formula  symmetry  system  theory  remark  result
LaIr  P63/mmc  (0001) surface  ML-r²SCAN  -  surface energy per unit area 1.2 J/m²
Li6Bi(BS3)3  P21/c  -  ML-r²SCAN  -  bulk modulus B0 31 GPa
LiCu4Ni5Sn3Ir2  P4mm  -  ML-r²SCAN  -  bulk modulus B0 166 GPa
a-(ZrO2)0.75(SiO2)0.25  -  -  ML-r²SCAN  a learned potential made the glass  εs 17
Pd8BiAs2  C222  -  ML-r²SCAN  -  unscreened plasma frequency 3.6 eV
a-SiO2/(Nb,La)Ox/a-HfO2 (Nb:La = 75:25 in the interlayer)  -  -  ML-r²SCAN  a learned potential made the glass; this method failed a lab check; the HfO2 is largely crystalline  Vt shift -0.28 V
MgDy2Re4O12  Pm  -  ML-HSE06  -  ΔEf -2.2 eV per atom
a-(TiO2)0.788(Y2O3)0.152(Al2O3)0.061  -  -  ML-r2SCAN with HSE06's shift  a learned potential made the glass; this method failed a lab check  predicted optical gap E_opt from Tauc extrapolation 4.2 eV
NH4InO2  P21/c  (10-2) surface, from the bulk band edges  ML-r2SCAN+rVV10  -  ionization energy 6.4 eV
Pt2SrGa  I4/mmm  -  ML-r2SCAN+rVV10  -  bulk modulus B0 93 GPa
Cu2GeTe4  I-42m  (101) surface  ML-r²SCAN  -  energy of adsorption of CO (r²SCAN meta-GGA) -0.5 eV
LaY2GaO6  Cmc21  -  ML-HSE06  -  predicted energy band gap 5.4 eV